According to ML-DFT-HSE06, the (11-20) surface of Sc5C3N [P63mc, no. 186] (from the bulk band edges) has an ionization potential of 2.83 eV. According to ML-r2SCAN, quasi-harmonic to first order, Zr2Co2Ga [Immm] has a r²SCAN orientation-averaged coefficient of linear thermal expansion at 300 K of 9.3 ×10⁻⁶ K⁻¹.